Estimates for ideal, clean interfaces

[ML-estimated r2SCAN+rVV10] film of MgCu2-type YPt2 (110) on cubic NbRuSb (110) (remark: this method failed a lab check: work of separation): work of separation = 2.82 J/m²
[ML-estimated r2SCAN+rVV10] film of hexagonal Re (10-11) on tetragonal SrMoO4 (101) (remark: this method failed a lab check: work of separation): work of separation = 0.88 J/m²
[ML-estimated r2SCAN+rVV10] film of orthorhombic PbO (100) on hexagonal BaNiO3 (10-10): work of separation = 0.39 J/m²
[ML-estimated r2SCAN+rVV10] film of 3C-Ag (111) on cubic Mo3Ge (110): work of separation = 2.89 J/m²
[ML-estimated r2SCAN+rVV10] film of full-Heusler Co2FeSi (111) on cubic GaP (111)B (remark: this method failed a lab check: work of separation): work of separation = 3.9 J/m²
[ML-estimated r2SCAN+rVV10] Im-3m Fe(100) on F-43m LuNiSb(100) (remark: this method failed a lab check: work of separation): work of separation = 2.66 J/m²
[ML-estimated r2SCAN+rVV10] film of B1 ThSe (100) on cubic Ge (111) (remark: this method failed a lab check: work of separation): work of separation = 1.65 J/m²
[ML-estimated r2SCAN+rVV10] film of orthorhombic Pd7Se4 (110) on orthorhombic CoB (001): work of separation = 3.15 J/m²
[ML-estimated r2SCAN+rVV10] film of SiO2 (001) (I-42d) on orthorhombic OsP2 (010): work of separation = 1.67 J/m²
[ML-estimated r2SCAN+rVV10] R-3m PdCoO2(01-12) on F-43m LiZnN(110) (remark: this method failed a lab check: work of separation): work of separation = 1.15 J/m²
[ML-estimated r2SCAN+rVV10] film of cubic HoTe (100) on orthorhombic Cu3Sn (021): work of separation = 1.43 J/m²
[ML-estimated r2SCAN+rVV10] film of hexagonal close-packed Os (10-10) on cubic ZrN (100): work of separation = 3.61 J/m²
[ML-estimated r2SCAN+rVV10] Im-3m Na(110) on Pm-3m TmIn3(100): work of separation = 1.1 J/m²
[ML-estimated r2SCAN+rVV10] film of tetragonal Zr5Te4 (110) on cubic LuMg (110): work of separation = 1.59 J/m²
[ML-estimated r2SCAN+rVV10] film of α-V3S (110) on cubic SnTe (100) (remark: this method failed a lab check: work of separation): work of separation = 1.66 J/m²
[ML-estimated r2SCAN+rVV10] film of hexagonal TaSi2 (10-10) on SiO2 (001) (I-42d) (remark: this method failed a lab check: work of separation): work of separation = 2.21 J/m²
[ML-estimated r2SCAN+rVV10] film of rhombohedral NaLuS2 (0001) on rhombohedral GeSb2Te4 (0001): work of separation = 0.4 J/m²
[ML-estimated r2SCAN+rVV10] film of face-centered cubic Au (111) on tetragonal Sr2ZnN2 (110) (remark: this method failed a lab check: work of separation): work of separation = 1.35 J/m²
[ML-estimated r2SCAN+rVV10] Sr(111) on LiAlO2(100) (γ-LiAlO2 structure) (remark: this method failed a lab check: a work of adhesion's change between two substrates): work of separation = 0.36 J/m²
[ML-estimated r2SCAN+rVV10] film of NaCl-type PaAs (100) on cubic VN (100): work of separation = 1.81 J/m²
[ML-estimated r2SCAN+rVV10] film of hexagonal ScB2 (0001) on cubic Cu3Au (100): work of separation = 4.62 J/m²
[ML-estimated r2SCAN+rVV10] I41/a CaMoO4(001) on P-1 HfZrO4(001) [baddeleyite (001)]: work of separation = 2.26 J/m²
[ML-estimated r2SCAN+rVV10] film of cubic ScSe (100) on body-centered cubic Na (110): work of separation = 0.49 J/m²
[ML-estimated r2SCAN+rVV10] film of rhombohedral HgIn (01-12) on tetragonal MoSi2 (001): work of separation = 1.45 J/m²